Rough figures, taken from calculations and perturbed at random.

For a system consisting of chromium disilicide (10-10) [P6222] on copper indium telluride (110) [I-42d], the approximate r2SCAN+rVV10 interface separation energy is about 1.58 J/m².
We consider YbIn (110) [Pm-3m] on magnesium germanide (110) [Fm-3m] (remark: this method failed a lab check: work of separation), for which the approximate r2SCAN+rVV10 interface separation energy is 1.49 J/m².
Using approximate r2SCAN+rVV10, we find that the interface separation energy for niobium carbide (100) [Fm-3m] on molybdenum dioxide (001) [P42/mnm] is 1.96 J/m².
The approximate r2SCAN+rVV10 number for the interface separation energy of indium monoselenide (0001) [P63/mmc] on Ca4Bi2O (001) [I4/mmm] is 0.8 J/m².
Approximate r2SCAN+rVV10 interface separation energy for Ta4AlC3 (0001) [P63/mmc] on gadolinium orthogallate (110) [Pnma] (remark: this method failed a lab check: work of separation): about 2.7 J/m².
In the approximate r2SCAN+rVV10 description of silicon ditelluride (01-11) [P-3m1] on germanium telluride (100) [Fm-3m] (remark: this method failed a lab check: work of separation), the interface separation energy is 0.12 J/m².
For NbRh3 (100) [Pm-3m] on platinum diselenide (0001) [P-3m1], we find the approximate r2SCAN+rVV10 interface separation energy to be about 2.6 J/m².
Method: approximate r2SCAN+rVV10; property: interface separation energy; structure: Zr2InN (0001) [P63/mmc] on Ag2GeS3 (010) [Cmc21] (remark: this method failed a lab check: work of separation); value: 3.45 J/m².
With exchange and correlation described by approximate r2SCAN+rVV10, the interface separation energy for neodymium disulfide (100) [P21/c] on boron arsenide (110) [F-43m] is about 0.83 J/m².
The work of interfacial separation per unit area for Pd(001) on ZrN(110) (rock salt structure) (remark: this method failed its lab check), according to approximate r2SCAN+rVV10, is about 4.88 J/m².
According to approximate r2SCAN+rVV10, the interface separation energy for gallium nitride (110) [F-43m] on lead sulfide (100) [Fm-3m] equals 1.00 J/m².
